Calculated results with some random noise added

crystal  space group  system  functional  remark  result
zinc-blende InP  F-43m  O at a site normally held by P in the first coordination shell of a single Zn atom replacing In  approximate HSE06  -  binding energy at E_F = mid-gap 0.66 eV
alpha-quartz SiO2  P3221  nearest-neighbour configuration of a single Hf atom replacing Si and the S_O substitutional defect  approximate HSE06  Hf_Si–S_O(+3) may not be converged; S_O(+2) may not be converged; the host may rearrange around S_O(+2)  binding energy for E_F pinned at the valence band's top 2.31 eV
monoclinic ZrO2  P21/c  C on O's site next to Mg on Zr's site  approximate HSE06  -  transition level below conduction band (+2/0) 1.53 eV
wurtzite GaN  -  Mg on Ga's site next to Mg on Ga's site  approximate HSE06  -  reaction energy gain for Mg_Ga(-1) + Mg_Ga(0) → Mg_Ga–Mg_Ga(-1) -0.39 eV
HfZrO4  Pc  1NN complex of substitutional Y on the Zr site with one W atom in place of a host Hf atom, an ordered alloy  approximate HSE06  some electrons of W_Hf–Y_Zr(-5) may be the host's own; some electrons of W_Hf–Y_Zr(-7) may be the host's own; W_Hf–Y_Zr(-7) may not be converged  ε(-5/-7) referenced to the valence band edge 5.36 eV
rhombohedral LaAlO3  -  calcium at a lanthanum site paired with a magnesium atom occupying an aluminum site  approximate HSE06  the host may rearrange around Ca_La–Mg_Al(+2); the host may rearrange around Ca_La–Mg_Al(+1)  ε(+2/+1) referenced to the valence band edge -0.46 eV
monoclinic Ga2O3  -  Zn occupying one Ga site as a nearest neighbour of a vacant Ga site  approximate HSE06  Zn_Ga–v_Ga(+1) can rearrange into a lower defect; the host may rearrange around Zn_Ga–v_Ga(+1); Zn_Ga–v_Ga can rearrange into a lower defect; v_Ga(+1) can rearrange into a lower defect; the host may rearrange around v_Ga(+1); v_Ga can rearrange into a lower defect  energy released by the reaction Zn_Ga(0) + v_Ga(+1) → Zn_Ga–v_Ga(+1) 0.84 eV
monoclinic HfO2  -  Si_Hf substitutional defect paired with a single Sr atom replacing Hf at nearest-neighbour distance  approximate HSE06  the host may rearrange around Si_Hf–Sr_Hf(0); the host may rearrange around Sr_Hf(0)  binding energy (positive if they attract) (Si_Hf(0) + Sr_Hf(0) → Si_Hf–Sr_Hf(0)) 1.43 eV
4H-SiC  -  C_Si-O_C pair  approximate HSE06  -  (+1/0) level measured from the valence band maximum 2.71 eV
diamond cubic Si  Fd-3m  C on Si's site next to interstitial C  approximate HSE06  -  pair binding energy at total charge -1 1.57 eV
SiGe, ordered as zinc blende (the real alloy is random)  -  one H atom in an interstitial position paired with the C-on-Si substitution at nearest-neighbour distance  approximate HSE06  C_Si–H_i can rearrange into a lower defect; C_Si(0) can rearrange into a lower defect  fixed-charge binding energy for C_Si(0) + H_i(0) → C_Si–H_i(0) 1.87 eV
wurtzite AlN  -  nearest-neighbor pair of a Mg atom occupying an Al site and B on the Al site  approximate HSE06  -  transition level above valence band (0/-1) 1.28 eV
α-Al2O3  R-3c  C on O's site next to La on Al's site  approximate HSE06  C_O–La_Al(+6) may not be converged; C_O–La_Al(+4) may not be converged; the host may rearrange around C_O–La_Al(+4); the host may rearrange around C_O–La_Al(+6)  charge transition level (+6/+4) below the conduction band minimum 6.84 eV
zinc-blende GaAs  -  N_As substitutional defect adjacent to O occupying one As site  approximate HSE06  -  reaction energy gain for N_As(0) + O_As(+1) → N_As–O_As(+1) 0.77 eV
germanium  -  N on Ge's site next to Sn on Ge's site  approximate HSE06  -  transition level for +1/0 relative to the VBM 0.86 eV
A-type La2O3  -  Ge_La-Y_La pair  approximate HSE06  Ge_La–Y_La(-1) has rearranged away from the named sites; the host may rearrange around Ge_La–Y_La(-1); the host may rearrange around Ge_La–Y_La(-3)  ε(-1/-3) − E_V 4.73 eV
quartz-type GeO2  -  interstitial Cu atom, q = +1  approximate HSE06  -  migration enthalpy (along [0 0 1]) 0.15 eV
HfSiO4  I41/amd  substitutional F on the O sublattice beside a F atom occupying an O site  approximate HSE06  F_O–F_O(0) has rearranged away from the named sites; the host may rearrange around F_O–F_O(0)  E(+2/0) − E_VBM 5.23 eV
SnO2  P42/mnm  Au migration by the interstitial mechanism, rutile, charge +3  approximate r2SCAN  -  diffusion barrier (along [0 0 1]) 1.02 eV
rock-salt MgO  -  F on O's site next to a vacancy of Mg  approximate HSE06  -  defect-pair binding energy for F_O(+1) + v_Mg(-1) → F_O–v_Mg(0) 0.67 eV
bulk hexagonal BN  -  substitutional oxygen on the nitrogen sublattice beside aluminum replacing a boron atom  approximate HSE06  -  ε(0/-1) − E_V 4.09 eV
bixbyite Y2O3  -  nitrogen substituting for oxygen next to nitrogen in place of one oxygen atom  approximate HSE06  -  transition level above valence band (+1/-2) 3.43 eV
zinc-blende CdTe  -  Ag occupying one Cd site immediately neighbouring As on the Te sublattice  approximate HSE06  -  equilibrium binding energy at mid-gap -0.51 eV
MoS2  P63/mmc  migration of interstitial Al, bulk 2H, charge +1  approximate r2SCAN  -  migration energy (within the (0 0 1) plane) 1.01 eV